These calculated values have been blurred a little, so none is exact

Within approximate HSE06, As on Si's site next to a vacancy of Si in alpha-quartz SiO2 (P3221) (remark: As_Si–v_Si(-1) has rearranged away from the named sites; the host may rearrange around As_Si–v_Si(-1)) is found to have a (-/0) charge transition level above the VBM of 3.29 eV.
Within approximate r2SCAN, vanadium migration by the interstitial mechanism in BAs (F-43m) (zinc-blende, charge 0, unpaired electrons: 1) (remark: If the spin changes on the way, to 3 unpaired electrons, the barrier in r2SCAN could be as low as 2.75 eV; If the spin changes on the way, to 3 unpaired electrons, the barrier in HSE06 could be as low as 2.60 eV) is found to have a migration barrier for 3D percolation of 3.21 eV.
Within approximate HSE06, Ga_Ge-Ga_Ge in tetragonal GeO2 is found to have a (2-/-) charge transition level above the VBM of 0.77 eV.
H_i-V_In in bixbyite In2O3 (#206) was studied in approximate HSE06 (remark: the host may rearrange around v_In–H_i(+1)), where its binding energy Eb for V_In⁰ + H_i⁺ → (V_In–H_i)⁺ (positive means attraction) equals 1.31 eV.
V_C-Ge_Si in 4H-SiC was studied in approximate HSE06, where its (-/0) charge transition level above the VBM equals 2.75 eV.
Interstitial fluorine diffusion in TiO2 (#141) (anatase, singly negative) was studied in approximate r2SCAN, where its migration barrier for 3D percolation equals 0.23 eV.
F on O's site next to N on O's site in θ-Al2O3 (C2/m) was studied in approximate HSE06, where its binding energy Eb for Fermi level in the middle of the gap (positive means attraction) equals 0.77 eV.
Al on Ga's site next to interstitial F in wurtzite GaN (P63mc) was studied in approximate HSE06 (remark: Al_Ga–F_i can rearrange into a lower defect; F_i can rearrange into a lower defect), where its binding energy Eb for Fermi level in the middle of the gap (positive means attraction) equals 0.26 eV.
Within approximate HSE06, migration of the Cu_Mg–V_Mg pair in MgO (doubly negative, unpaired electrons: 1) (remark: The lowest form has the vacancy as far from the guest as the definition allows, so they may repel, and be kept together only by the definition) is found to have a migration barrier for 3D percolation of 1.96 eV.
Within approximate HSE06, the point defect V_Zn in ZnSe is found to have a (2-/-) charge transition level above the VBM of 0.92 eV.
Within approximate HSE06, Ca on Ga's site next to In on Ga's site in beta-Ga2O3 (C2/m) is found to have a binding energy Eb for Fermi level at the host's own trapped hole's level (positive means attraction) of -0.11 eV.
V_O-F_O in ordered Hf0.5Zr0.5O2 (#7) (an ordered alloy) was studied in approximate HSE06, where its binding energy Eb for F_O⁺ + V_O⁰ → (F_O–V_O)⁺ (positive means attraction) equals -0.07 eV.